Machine-learning estimates, not calculations

Q: What does ML-hybrid DFT (HSE06) give for Li on Hf's site next to Lu on Hf's site in monoclinic HfO2 in P21/c?
A: The binding energy E_b (E_F at midgap, energy cost of separating the pair) is -0.5 eV.

Q: What does surrogate hybrid DFT (HSE06) give for Sc on Si's site next to interstitial O in 4H-SiC in P63mc?
A: The binding energy E_b (Sc(Si)^{0} + O(i)^{+1} → (Sc(Si)-O(i))^{+1}, energy cost of separating the pair) is 1.5 eV.

Q: What does ML-estimated hybrid DFT (HSE06) give for a vacancy of O next to interstitial F in bixbyite In2O3 in Ia-3?
A: The binding energy E_b (V(O)^{+2} + F(i)^{-1} → (V(O)-F(i))^{+1}, energy cost of separating the pair) is 1.51 eV.

Task: estimate the surrogate hybrid DFT (HSE06) result for a H(i)-Ag(Al) pair in alpha-aluminium oxide.
Answer: binding energy E_b (Ag(Al)^{-1} + H(i)^{+1} → (Ag(Al)-H(i))^{0}, energy cost of separating the pair) 1.17 eV

Task: estimate the ML-predicted hybrid DFT (HSE06) result for a Cl(i)-W(Ga) pair in beta-gallia in C2/m.
Answer: binding energy E_b (W(Ga)^{+3} + Cl(i)^{+1} → (W(Ga)-Cl(i))^{+4}, energy cost of separating the pair) -0.98 eV